Estimates, from a fitted model

For each compound: ML-estimated elastic constant C11 [GPa]; ML-estimated atomic volume Ω [Å³ per atom]; ML-estimated modulus of rigidity [GPa]
TmMn = 100 21.3 34.1
Tl3SbI6 = 25 40.7 7.5
Rb2NaHoCl6 = 41 29.6 11.0
Mg2.7Ho1.3Bi3 = 80 29.3 27.0
Lu6MnO10 = 250 13.46 72
Ti0.8Hf0.2 = 160 18.56 44.0
Ba(ClO3)2 = 40 16.24 11.0
Mo3P7 = 330 14.66 126
ErAlNi = 140 17.82 40.4
Ni54S23Al23 = 190 13.06 51
Mg0.7Sc0.3Zn2 = 130 16.60 44.8
Sb1.92Mo1.4Ru0.6O6.88 = 120 14.33 33.3
Ho0.36Mo0.64 = 210 19.66 45.1
F16InMn3Sr2Tl3 = 90 15.92 22.0
HfN0.098C0.882 = 510 12.61 196
KTbF4 = 110 15.05 28.8
K8Nb6O19 = 140 15.51 33.8
Ba3Zr3Mo2O15 = 170 14.50 46.2
Al0.768Sb0.032Co6.32W0.88 = 280 11.58 99
Cr0.2Cu0.8 = 180 12.39 53
Ga3As5PdO18 = 100 13.19 31.7
NdAlSiO5 = 240 11.36 80
Bi12Ge0.97Si0.03O20 = 120 15.80 30.7
Nb0.832S0.82B1.18 = 320 12.64 102